These calculated values have been blurred a little, so none is exact.

The approximate HSE06+SOC data give the shift of the electron barrier for silicon contacted by amorphous Co<sub>0.50</sub>Si<sub>0.50</sub> (sample 4) with Sn in place of Si at site 1 of plane 2 (4 neighboring Si atoms) as -0.13 eV.
The approximate HSE data give the segregation energy (from the interior of In0.5Ga0.5As) for S in place of As at the interface of In0.5Al0.5As on In0.5Ga0.5As(001) (1.44×10¹⁴ per cm²) as about -0.02 eV.
Density functional theory with approximate HSE puts the transition level below conduction band (-1/-2) for a defect pair of nitrogen substituting for oxygen and an oxygen vacancy defect (N<sub>O</sub>–v<sub>O</sub>) in cubic scandium oxide (remark: at or just beyond a band edge in HSE06) at about 0.42 eV.
When a Σ3(112) W GB with N inserted in cavity 1 is treated with approximate r²SCAN (Ansatz, on a learned potential's structure, grain ang: 20, mesh ang: 48, relaxed ang: 12), the segregation energy per defect is -1.7 eV.
For migration of the In<sub>Al</sub>–v<sub>Al</sub> pair in fcc aluminum, the vacancy formation energy at the approximate r²SCAN level of theory is 0.42 eV.
At the approximate r²SCAN level, the segregation energy (from the interior of Al0.5Ga0.5As) for the Al<sub>0.5</sub>Ga<sub>0.5</sub>As/GaAs(001) heterojunction with an interfacial S_As defect (sheet concentration of 0.78×10¹⁴ atoms/cm²) is about 0.02 eV.
At the approximate HSE level, the metastable transition level above valence band (-2/-3) for Zn on In's site next to a vacancy of In in bixbyite In2O3 (Ia-3) is 2.62 eV.
Evaluating the solute-vacancy binding energy (positive if they attract) for migration of the Ru<sub>Au</sub>–v<sub>Au</sub> pair in fcc gold with approximate r²SCAN gives about 0.08 eV.
In the case of migration of the Mn<sub>Ta</sub>–v<sub>Ta</sub> pair in rock-salt tantalum carbide (remark: The lowest form has the vacancy as far from the guest as the definition allows, so they may repel, and be kept together only by the definition), the top of the highest hop in which the guest moves from approximate r²SCAN is 2.41 eV.
What does approximate r²SCAN give for the upper bound on the migration barrier (in all three dimensions) of N migration by the interstitial mechanism in SiC (P63mc, 4H, charge -1)? 2.89 eV.
The approximate HSE functional places the metastable transition level above valence band (+1/0) for a defect pair of aluminum substituting for gallium and an oxygen vacancy defect (Al<sub>Ga</sub>–v<sub>O</sub>) in InGaZnO<sub>4</sub> (IGZO) (P2/m, ordered alloy) at 1.83 eV.
The approximate r²SCAN result for the top of the highest hop in which the guest moves of Cu migration by the vacancy mechanism in TaC (Fm-3m, rock-salt, on Ta's site, paired with a vacancy of Ta) is about 0.3 eV.
With the approximate r²SCAN with HSE06 band edges functional, the hole barrier for Nb<sub>3</sub>Os in contact with 4H-SiC(000-1) (remark: this method failed its lab check) works out to 1.94 eV.
In the approximate HSE description of a defect pair of a substitutional aluminum dopant and hydrogen at an interstitial site (Al<sub>Si</sub>–H<sub>i</sub>) in diamond cubic silicon, the binding energy (positive if they attract) (between neutral defects) is about 1.62 eV.
As for Be in place of Si at the interface of GaP on Si(001) (1.69×10¹⁴ per cm²), the segregation energy (from the interior of Si) with approximate HSE comes out at about -1.16 eV.
